Surrogate-model predictions

ML-estimated r2SCAN+rVV10 gives Ia-3 La2O3(110) on Fm-3m Rb2S(110) an interface separation energy of 0.8 J/m^2.